Machine-learning estimates, not calculations

When Se on O's site next to Sr on Hf's site in monoclinic HfO2 (P21/c) is calculated with ML-estimated hybrid DFT (HSE06), the E_bind for (Se(O)-Sr(Hf))[4+] from Se(O)[4+] + Sr(Hf)[0] (positive = bound) is 3.29 eV. We ran ML-estimated hybrid DFT (HSE06) on the C(Si)-C(N) associate in beta-silicon nitride (P6₃/m, #176) and found that its E_bind for neutral defects (positive = bound) is 1.45 eV. We ran estimated hybrid DFT (HSE06) on the Mnᵢ-Zr(Ga) associate in GaAs (gallium(III) arsenide) and found that its E_bind for Fermi level at the valence band maximum (positive = bound) is -0.45 eV. When the W(Ga)-Li(Ga) associate in GaN (gallium(III) nitride) is calculated with ML-estimated hybrid DFT (HSE06), the E_bind for neutral defects (positive = bound) is 5.18 eV. We ran ML-estimated hybrid DFT (HSE06) on Al on C's site next to Be on C's site in 4H-SiC (P63mc) and found that its E_bind for (Al(C)-Be(C))[3-] from Al(C)[-] + Be(C)[2-] (positive = bound) is -1 eV. When the W(Ti)-La(Ti) associate in tetragonal strontium titanium oxide (I4/mcm, #140) is calculated with estimated hybrid DFT (HSE06), the E_bind for (La(Ti)-W(Ti))[-] from La(Ti)[-] + W(Ti)[0] (positive = bound) is -0.06 eV. When the Cuᵢ-Se(O) associate in hexagonal lanthanum(III) oxide is calculated with ML-estimated hybrid DFT (HSE06), the E_bind for neutral defects (positive = bound) is 0.55 eV. When the Fᵢ-B(In) associate in bixbyite indium sesquioxide (Ia-3, #206) is calculated with ML-hybrid DFT (HSE06), the E_bind for (B(In)-Fᵢ)[0] from B(In)[0] + Fᵢ[0] (positive = bound) is 0.83 eV. When the Ta(La)-Ca(Al) associate in rhombohedral lanthanum aluminum oxide is calculated with ML-predicted hybrid DFT (HSE06), the E_bind for (Ca(Al)-Ta(La))[2+] from Ca(Al)[0] + Ta(La)[2+] (positive = bound) is 0.59 eV. When the Cᵢ-Sb(Ge) associate in Ge (germanium) is calculated with estimated hybrid DFT (HSE06), the E_bind for Fermi level at the conduction band minimum (positive = bound) is 0.55 eV. When interstitial Cr next to interstitial Li in α-quartz SiO2 (P3221) is calculated with surrogate hybrid DFT (HSE06), the E_bind for (Crᵢ-Liᵢ)[0] from Crᵢ[-] + Liᵢ[+] (positive = bound) is 2.02 eV. When Ca on Ge's site next to Lu on Ge's site in rutile GeO2 (P42/mnm) is calculated with ML-estimated hybrid DFT (HSE06), the E_bind for (Ca(Ge)-Lu(Ge))[2-] from Ca(Ge)[-] + Lu(Ge)[-] (positive = bound) is 0 eV. We ran estimated hybrid DFT (HSE06) on the Coᵢ-Ag(Ge) associate in zincblende SiGe (ordered arrangement of the alloy atoms) and found that its E_bind for (Ag(Ge)-Coᵢ)[2-] from Ag(Ge)[2-] + Coᵢ[0] (positive = bound) is 1.04 eV. When the Crᵢ-I(O) associate in sinoite (disilicon dinitride oxide) is calculated with surrogate hybrid DFT (HSE06), the E_bind for (I(O)-Crᵢ)[-] from I(O)[-] + Crᵢ[0] (positive = bound) is 0.85 eV. We ran ML-hybrid DFT (HSE06) on Nb on Ga's site next to Si on Ga's site in β-Ga2O3 (C2/m) and found that its E_bind for neutral defects (positive = bound) is 0.01 eV. We ran ML-estimated hybrid DFT (HSE06) on the Si(Ga)-Re(Ga) associate in InGaZnO₄ (IGZO) (P2/m, #10) (ordered arrangement of the alloy atoms) and found that its E_bind for (Re(Ga)-Si(Ga))[3+] from Re(Ga)[2+] + Si(Ga)[+] (positive = bound) is -0.5 eV.